Rough figures, taken from calculations and perturbed at random

We ran approximate DFT-HSE06 on the $\mathrm{C_{O}}$–$\mathrm{Ca_{Hf}}$ center in baddeleyite-type HfO$_2$ (remark: the host may rearrange around C_O–Ca_Hf(+1)) and found that its (+1/0) charge transition level below the CBM is 2.62 eV. When the $\mathrm{S_{C}}$–$\mathrm{V_{Si}}$ center in 4H-SiC is calculated with approximate DFT-HSE06 (remark: S_C–v_Si can rearrange into a lower defect), the (0/-1) charge transition level above the VBM is 1.5 eV.